Values estimated by a neural network for known or invented materials (not calculations):

Formula & Space group & Case & Functional & Ionization energy [eV] \\
\hline
CaSiO3 & R-3 & (40-41) surface & ML-r²SCAN & 5.7 \\
K3Fe3O8 & P-3m1 & (01-11)-oriented surface & ML-r²SCAN+U+rVV10 & 4.5 \\